Estimates for ideal, clean interfaces

LaPd3(100) deposited on Rh(100) by ML-estimated r2SCAN+rVV10 => work of separation 4.14 J/m²
Nb5Ge3(110) deposited on β-W(110) by ML-estimated r2SCAN+rVV10 => work of separation 5.31 J/m²
P213 PtAl(100) on P63/mmc Tc(10-11) by ML-estimated r2SCAN+rVV10 => work of separation 4.08 J/m²
ZnTe(110) deposited on InS(010) by ML-estimated r2SCAN+rVV10 => work of separation 0.6 J/m²
Bi(0001)/rock salt-structured HfC(001) stack by ML-estimated r2SCAN+rVV10 (remark: this method has passed no lab check, and failed one on pairs that react) => work of separation 0.75 J/m²
Lu2Ti2O7(110) deposited on BaMgF4(010) by ML-estimated r2SCAN+rVV10 => work of separation 0.73 J/m²
Cu6Sn5(001) deposited on NiAl(111) by ML-estimated r2SCAN+rVV10 => work of separation 2.97 J/m²
Nb3Al2C(100) deposited on Rb2SnCl6(100) by ML-estimated r2SCAN+rVV10 (remark: this method failed a lab check: work of separation) => work of separation 0.7 J/m²